All values below are estimates from a machine-learned model of what the named method would give, not calculations or measurements. Some random noise has been added.

In surrogate r²SCAN+rVV10, the interfacial work of separation associated with Ru (0001) on BaSO4 (100) with B impurities at 7.8e14 cm⁻² trapped beneath the film (remark: this method failed a lab check: a work of adhesion's change between two substrates) is 0.73 J/m^2.
For NbC on Si (100) with As on a host lattice site at the interface (remark: an idealized interface), the segregation energy (final minus initial energy as the dopant leaves the semiconductor interior for the best interface site) expected from surrogate DFT (r2SCAN) is -0.9 eV.
The short answer is that the surrogate hybrid DFT (HSE06) pair binding energy (energy cost of separating the pair) for neutral pair from neutral constituents for the complex formed by an interstitial Cu atom and an Ag-on-Hf substitution in HfSiO<sub>4</sub> (I4<sub>1</sub>/amd, No. 141) is 6.1 eV.
In this work, the relaxed work of adhesion for an overlayer of Nb (110) on TiN (110) with F at a dose of 6.8e14 cm^-2 at the buried interface (remark: not checked against measurements) at the surrogate DFT (r2SCAN) level is 1.54 J/m^2.
If you need the E_bind for neutral pair from neutral constituents (isolated defects minus complex) for the Ag-Na pair (Ag_{Ge}–Na_{Si}) in zincblende Si0.5Ge0.5 (F-43m, No. 216, ordered mixed crystal), surrogate hybrid DFT (HSE06) gives 1.7 eV.
